Values estimated by a neural network for materials that may not exist

- Th3Ru2Al4 in P3m1: ML-DFT (r2SCAN) unscreened plasma frequency 2.55 eV